# A fitted model's guesses for known or invented materials

We ran ML-r2SCAN meta-GGA on CMnRu2Sc (P4/mmm) and found that its predicted band gap is 0.0 eV.
We ran ML-r2SCAN+rVV10 with HSE06 band edges on Pnma SrCaGe(100) on R3m GeTe(11-20) and found that its valence offset (film less substrate) is 0.1 eV.
When As3Ba3Ga (Pnma) is calculated with ML-r2SCAN+rVV10, the mean lattice thermal conductivity with one isotope of each element at 300 K by the Boltzmann equation in r2SCAN is 1.2 W/(m K).
When hafnium diarsenide (P4/nmm) is calculated with ML-r2SCAN+rVV10, the shear modulus is 54 GPa.
We ran ML-r2SCAN meta-GGA on AlAsNi (F-43m) and found that its bulk modulus is 130 GPa.
When a-B0.52Si0.36Te0.12O1.74 is calculated with ML-r2SCAN+rVV10 (remark: a learned potential made the glass), the formation energy is -2.5 eV/atom.
When H20O2Sn13 (Cc) is calculated with ML-r2SCAN+rVV10, the electron effective mass is 1.0 electron masses.
When In0.5625Al0.4375As0.875Sb0.125/In0.3125Al0.6875As0.125P0.875 on In0.375Al0.625As(001) is calculated with ML-HSE06+SOC (remark: this method failed a lab check), the electron barrier from the first layer into the second is 0.1 eV.
We ran ML-r2SCAN+rVV10 on orthorhombic antimony trisulfide (100) covered by stannite-type Cu2CdSnTe4(101) (remark: this method failed a lab check) and found that its work of separation is 0.3 J/m².
We ran ML-r2SCAN+U on BiCs3F6 (Fm-3m) and found that its predicted band gap is 5.1 eV.
When Ca2MnO6Sn (P21/c) is calculated with ML-r2SCAN+U and HSE06, the static dielectric constant is 19.
We ran ML-r2SCAN meta-GGA on Co10Ga14Sc4Zr7 (I4mm) and found that its shear modulus is 74 GPa.
We ran ML-r2SCAN meta-GGA on BaGd2O4 (Fd-3m) and found that its electronic permittivity is 3.8.
We ran ML-r2SCAN+rVV10 on the indium(101)/tin monoxide (001) (litharge type) interface (remark: this method failed a lab check) and found that its work of separation is 0.4 J/m².
When Cl4MoO4Te (R3c) is calculated with ML-HSE06 hybrid DFT, the electronic permittivity is 3.7.
When GeSSe2Ta8 (P4mm) is calculated with ML-r2SCAN meta-GGA (remark: without LO-TO splitting), the highest zone-center phonon is 296 cm⁻¹.